# Output of a DFT surrogate for known or invented materials

Calculations on orthorhombic Sc8Cl2Au [P2_12_12] with ML-DFT-r2SCAN yield a predicted band gap of 0.00 eV.